Learned estimates of DFT results (not first-principles results):

According to ML-r²SCAN+U, monoclinic MgMnHf2O6 (magnesium manganese hafnium oxide) [P2_1, #4] has an estimated band gap of 3.84 eV. At the ML-r²SCAN+rVV10 level, AlSnF5 [P321] shows an estimated band gap of 4.62 eV. At the ML-r²SCAN+rVV10 level, Tl5PSe4F2 [Amm2] shows an estimated band gap of 1.14 eV. According to ML-r2SCAN, cubic Ca3Pt4Ga13 intermetallic [Pm-3n, #223] has an estimated band gap of 0.00 eV.